(010) Cu$_{2}$FeGeS$_{4}$ surface (space group Pmn2$_{1}$, #31) by ML-r²SCAN -> ΔE_OH* (r2SCAN) 1.04 eV
K$_{0.5}$Ag$_{0.5}$NbO$_{3}$/Ba$_{0.5}$Pb$_{0.5}$Hf$_{0.25}$Ti$_{0.75}$O$_{3}$ on a (001) Ca$_{0.5}$Pb$_{0.5}$HfO$_{3}$ substrate by an ML model of a dielectric-dependent hybrid + spin-orbit coupling (remark: this method failed a lab check) -> E$_{c}$(Ba$_{0.5}$Pb$_{0.5}$Hf$_{0.25}$Ti$_{0.75}$O$_{3}$) - E$_{c}$(K$_{0.5}$Ag$_{0.5}$NbO$_{3}$) 0.31 eV
Dy6Zr6V6OsO45 (space group C2) by ML-HSE (remark: 4f levels left out) -> estimated electronic band gap 2.06 eV
Ba$_{5}$Gd$_{8}$Co$_{4}$O$_{21}$ (space group I4/m, #87) by ML-r²SCAN+U -> static k value 24.1
(100) lead zirconium oxide surface (space group Pm$\bar{3}$m, #221) by ML-r²SCAN -> E$_{surf}$ 0.84 J/m2
RaMg(CO$_{3}$)$_{2}$ (space group R$\bar{3}$m, #166) by ML-r²SCAN -> high-frequency dielectric constant 2.76
amorphous arsenic-selenium-sulfur (30 at.% As, 31 at.% Se and 39 at.% S) by ML-r²SCAN (remark: a learned potential made the glass) -> total dielectric constant (electronic + ionic) 8.7
Ta (space group P4132), dilute Sn solute by ML-r²SCAN -> solution energy E$_{sol}$ (elemental solute reference) -0.57 eV
Tl$_{5}$Zn$_{3}$Br$_{12}$ (space group P$\bar{6}$2m, #189) by ML-r²SCAN+rVV10 -> heat of formation -0.92 eV atom⁻¹
Pnma LaInO3(001) on Pm-3m LaAlO3(110) by ML-r²SCAN+rVV10 with HSE06 band edges -> E$_{v}$(LaInO$_{3}$) - E$_{v}$(LaAlO$_{3}$) 0.24 eV
Cs$_{4}$KAt$_{5}$ (space group Immm, #71) by ML-r²SCAN+rVV10 -> estimated electronic band gap 3.58 eV
Ta8WN9 (space group R3m), (10-14) surface by ML-r²SCAN -> vacuum work function 4.16 eV